Predictions of a model fitted to DFT for known or invented materials (not first-principles results).

We ran ML-r²SCAN with HSE06 band edges on Y3Ge5 on O-terminated diamond(001) (remark: this method failed a lab check) and found that its barrier height Φ_Bn is 3.70 eV.
When magnesium indium carbide (Mg₄In₂C) in I4₁/amd is calculated with ML-r²SCAN+rVV10, the modulus of elasticity in shear is 44.8 GPa.
We ran ML-r²SCAN+rVV10 with HSE06 band edges on N on Se's site in Ge4Se9 in Pca21 (remark: further charges may be stable) and found that its (−/0) CTL above the VBM is 1.03 eV.
When the interface of InGaN (In fraction 0.1875) with AlGaN (Al fraction 0.0625), strained to In₀.₁₂₅Ga₀.₈₇₅N (0001) is calculated with ML-HSE06 + SOC (remark: this method failed a lab check), the valence band discontinuity ΔE_v (positive if higher in In₀.₁₈₇₅Ga₀.₈₁₂₅N) is 0.18 eV.
We ran ML-r²SCAN+U on Cl3 Cr2 H3 O3 in Fdd2 and found that its K_0 is 27.0 GPa.
We ran an ML model of a learned potential on amorphous Ge33Se67 and found that its dens. is 3.93 g/cm3.
When Co(0001) on VC(001) (rock salt structure) is calculated with ML-r²SCAN+rVV10 (remark: this method failed a lab check), the separation work is 3.18 J/m2.
When the tellurium–silver anti-site defect pair in Ag1 Se2 Te3 Y6 in C2/m (charge: 0) is calculated with ML-r²SCAN+rVV10, the site-exchange energy for two neighboring atoms is 1.17 eV.
When Bi2 Cd1 Mg2 O8 Pt1 in Pnc2 is calculated with ML-r2SCAN meta-GGA, the modulus of elasticity in shear is 52 GPa.
We ran ML-HSE06 hybrid DFT on Co1 K1 O9 P3 in P6̄c2 and found that its predicted bandgap energy is 5.04 eV.
We ran ML-r²SCAN+rVV10 with HSE06 band edges on Cr on In's site in Cu2InAlTe4 in I-42m (remark: further charges may be stable) and found that its (0/+) CTL above the VBM is 0.08 eV.
We ran ML-r²SCAN with HSE06's shift on SnO₂–ZnO–WO₃ glass (42 mol% SnO₂, 31 mol% ZnO, 27 mol% WO₃) (remark: a learned potential made the glass; this method failed a lab check) and found that its predicted Tauc gap energy E_T is 3.59 eV.
When a magnesium atom occupying a zinc lattice site in chalcopyrite-type zinc tin antimonide is calculated with ML-r²SCAN+rVV10 with HSE06 band edges (remark: further charges may be stable), the (0/+) CTL above the VBM is 0.01 eV.
When Si₀.₈₇Zn₀.₁₃O₁.₇₁N₀.₁₁ glass is calculated with ML-r2SCAN meta-GGA (remark: a learned potential made the glass), the static relative permittivity is 4.72.
We ran ML-HSE06 + SOC on the interface of GaAsP (P fraction 0.25) with AlAsSb (Sb fraction 0.125), strained to AlAs (001) (remark: this method failed a lab check) and found that its conduction band discontinuity ΔE_c (positive if higher in AlAs₀.₈₇₅Sb₀.₁₂₅) is -0.05 eV.
When monolayer MoSSe (S side down) on Fe(110) is calculated with ML-r²SCAN+rVV10, the unrelaxed work of adhesion is 1.65 J/m2.
We ran ML-r²SCAN+rVV10 on a Ca(001) coating on N-terminated TaN(0001) (tungsten carbide type) (remark: this method failed a lab check) and found that its separation work is 3.61 J/m2.
When LaPt₂(110) on top of Ge(100) is calculated with ML-r²SCAN+rVV10 with HSE06 band edges (remark: this method failed a lab check), the barrier height Φ_Bn is 0.61 eV.
When a Cu₃Au(111) coating on MnP-structured NiSi(111) is calculated with ML-r²SCAN+rVV10 (remark: this method failed a lab check), the separation work is 2.84 J/m2.
When In₂O₃–SiO₂ glass (77 mol% In₂O₃, 23 mol% SiO₂) is calculated with ML-r2SCAN meta-GGA (remark: a learned potential made the glass), the static relative permittivity is 14.7.
We ran ML-r2SCAN meta-GGA on nickel indium iron oxide (NiInFeO₄) in P4₁22 and found that its effective mass (holes) is 3.4 m_e.
When Ca₂Sr₇ intermetallic in P3̄1m is calculated with ML-r2SCAN meta-GGA, the formation energy per atom is 0.03 eV/atom.
When Ba1 Li1 S3 Sb1 in Pbam is calculated with ML-HSE06 hybrid DFT, the predicted bandgap energy is 2.61 eV.
When a (001)-oriented surface of MgNi₃ intermetallic in Cmcm is calculated with ML-BEEF-vdW, on RPBE's structures, the E_ads(O) from BEEF-vdW is -0.80 eV.